Estimated by a model fitted to DFT

Calculations on C15 NdPt2(100) grown on tetragonal BaTiO3(100) with ML-estimated r2SCAN+rVV10 (remark: this method failed a lab check: work of separation) yield an ideal work of separation (W_sep) of 2.89 J/m².
With ML-estimated r2SCAN+rVV10, we obtain for monoclinic ZrTe3(10-1) grown on hexagonal Zn(0001) an ideal work of separation (W_sep) of 0.66 J/m².